| compound | space group | system | theory | work function φ [eV] |
|---|---|---|---|---|
| trigonal Ti4Au5C3 | P-3m1, No. 164 | (0001) facet | ML-r2SCAN | 4.55 |
| tetragonal Mg4NiZn | I4/mcm, No. 140 | (411) facet | ML-r2SCAN | 3.71 |